Output of a DFT surrogate for real and hypothetical materials:

* Zr₃InC [Cmcm, #63]: ML-r²SCAN plasma energy 3.59 eV
* Sc₄Pd₂AuGa [R-3m, #166]: ML-r²SCAN plasma energy 4.65 eV
* La₂₁Zr₁₄Sc₃Ta₂Ga₃₂ [P1, #1]: ML-r²SCAN plasma energy 1.46 eV
* HfZrTiNb15Mo9 [Cmmm]: ML-r²SCAN plasma energy 5.37 eV
* ScMg₅In₂ [Amm2, #38]: ML-r²SCAN plasma energy 4.30 eV
* Y₁₀ScZn₃Pd₃ [I4₁/a, #88]: ML-r²SCAN plasma energy 1.47 eV
* La₄Ag₃In₂ [C2/m, #12]: ML-r²SCAN plasma energy 2.33 eV
* Fe₅AlSi₄ [P2₁2₁2₁, #19]: ML-r²SCAN plasma energy 1.62 eV
* Ruddlesden-Popper K₃Cu₂F₇: ML-r²SCAN plasma energy 1.66 eV
* Pd₃MoRh₂ [P-3m1, #164]: ML-r²SCAN plasma energy 4.74 eV
* Sr₂PdSi [P2₁/m, #11]: ML-r²SCAN+rVV10 plasma energy 1.74 eV
* Ca₂MgPt₇P₃ [P3m1, #156]: ML-r²SCAN plasma energy 2.82 eV
* Y₆Sc₂Ni [P4₂/mnm, #136]: ML-r²SCAN plasma energy 1.49 eV
* Ru₃Mg [Cmmm, #65]: ML-r²SCAN plasma energy 5.88 eV
* CaRhAs₂ [Pnma, #62]: ML-r²SCAN plasma energy 2.74 eV
* Ca₄Hf₁₂Al₃Cr [F-43m, #216]: ML-r²SCAN plasma energy 1.73 eV